A fitted model's guesses:

With ML-r2SCAN+U, we obtain for LiCaF5 (lithium calcium fluoride) (P3) a formation energy of -2.6 eV per atom.

Calculations on Pb4GaSb3O13 (R3m) with ML-DFT (r2SCAN) yield an estimated band gap of 1.5 eV.

With an ML model of the study of adsorption in HSE06+D4 (starting from r2SCAN's structures), we obtain for a (10-11)-oriented surface of NiPd3Sb4 (nickel palladium antimonide) (R3) an adsorption energy of NH3 by HSE06+D4 of -0.8 eV.

Calculations on Ag2Al2SnS6 (C2/m) with ML-DFT (r2SCAN) yield a static dielectric constant of 10.

Calculations on a (0001)-oriented surface of PbCd2F8 (lead cadmium fluoride) (P-62c) with ML-DFT (r2SCAN) yield an ionization energy of 9.6 eV.

Calculations on Fr2Cs2Te5S5 (I-42m) with ML-r2SCAN+rVV10 (remark: without LO-TO splitting) yield a highest zone-center phonon of 380 cm⁻¹.

With ML-r2SCAN with HSE06 band edges, we obtain for C on Zn's site in Ag2ZnSnS4 (I-42m) (remark: further charges may be stable) a transition level above valence band (+1/0) of 0.7 eV.

With ML-r2SCAN+rVV10, we obtain for a dilute Bi dopant in Al (R-3m) a heat of solution from its element of 1.7 eV.